Estimates from a network trained on simulations for known or invented materials:

Crystal; Functional; VBM of the film relative to the substrate [eV]
P-3m1 La2O2S(01-11) on Fd-3m Si(100), fit 3; ML-r2SCAN+rVV10 with HSE06 band edges; -2.42